Estimates for ideal, clean interfaces

1. Immm LiC(112) on P4/nmm LaCuOSe(100): ML-predicted r2SCAN+rVV10 work of separation 0.75 J/m²
2. W(110) on N-ended Ta2N(11−21) (ε-Fe2N structure): ML-predicted r2SCAN+rVV10 (remark: this method has passed no lab check, and failed one on pairs that react) work of separation 3.93 J/m²
3. ZrW2(110)/Th(111) junction: ML-predicted r2SCAN+rVV10 work of separation 3.53 J/m²
4. R-3m CuRhO2(10-14) on I41/amd HfSiO4(100): ML-predicted r2SCAN+rVV10 work of separation 0.65 J/m²